Estimated by a model fitted to DFT

estimated r2SCAN+rVV10 run on Fd-3m Bi2Ru2O7(111) on P-62m CaAgP(10-10) (remark: this method failed a lab check: work of separation) finished: work of separation = 1.98 J/m²
estimated r2SCAN+rVV10 run on P63mc MoN(10-10) on P-4m2 InGaP2(001) [zincblende (100)] (remark: this method failed a lab check: work of separation) finished: work of separation = 1.41 J/m²
estimated r2SCAN+rVV10 run on AlSb(100)/PtGeSe(010) finished: work of separation = 1.25 J/m²
estimated r2SCAN+rVV10 run on Cr3C2(001)/AgCl(100) (remark: this method failed a lab check: work of separation) finished: work of separation = 1.64 J/m²
estimated r2SCAN+rVV10 run on Y2BiO2(101)/Pm(0001) finished: work of separation = 1.74 J/m²
estimated r2SCAN+rVV10 run on P63/mmc Ru(0001) on Pm-3m HfIr3(111) finished: work of separation = 6.13 J/m²
estimated r2SCAN+rVV10 run on Hf(0001)/NiSi(001) finished: work of separation = 4.63 J/m²
estimated r2SCAN+rVV10 run on ScSb(100)/NdMg2(110) finished: work of separation = 1.45 J/m²
estimated r2SCAN+rVV10 run on LaRu2(110)/Zr5Si3(10-10) finished: work of separation = 4.74 J/m²
estimated r2SCAN+rVV10 run on Li2ZrF6(10-10)/FeGa3(111) finished: work of separation = 0.32 J/m²
estimated r2SCAN+rVV10 run on Ti(10-11)/TiGa3(001) finished: work of separation = 4.07 J/m²
estimated r2SCAN+rVV10 run on Er(10-10)/ZrRh3(110) finished: work of separation = 4.48 J/m²